Machine-learning estimates, not calculations

## diamond cubic Si [Fd-3m], Ta on Si's site next to interstitial Li
ML-DFT-HSE06 results
binding energy (positive if they attract) (between neutral defects): 0.31 eV

## AlAs [F-43m], Ni migration by the interstitial mechanism, zinc-blende, charge +2
estimated DFT-HSE06 results
migration barrier: 0.76 eV

## hexagonal lanthanum(III) oxide [P-3m1], interstitial Ta (Ta<sub>i</sub>) diffusion, neutral charge state
estimated DFT-r2SCAN results
migration barrier: 1.29 eV

## bixbyite indium sesquioxide [Ia-3], Na-on-In substitution complexed with interstitial Na (Na<sub>In</sub>–Na<sub>i</sub>)
estimated DFT-HSE06 results
remark: shallow levels aren't counted
transition level below conduction band (+1/0): 2.09 eV